Predictions of a model fitted to DFT for materials that may not exist

When ordered K<sub>0.5</sub>Na<sub>1.5</sub>FeS<sub>2</sub> (#123) is calculated with ML-DFT-r2SCAN, the average electron effective mass is 6.6 m0.